# Machine-learning estimates for real and hypothetical materials (not calculations)

[ML-r²SCAN+rVV10 with HSE06 band edges] NbSe2/monolayer ZrNCl contact (remark: this method failed a lab check): n-type Schottky barrier height = 1.1 eV